Surrogate-model predictions

monoclinic HfO2 (space group P21/c), substitutional Sn on the Hf site directly beside Li occupying one Hf site | estimated HSE06 (remark: shallow levels aren't counted) | ε(-3/-5) referenced to the valence band edge 5.04 eV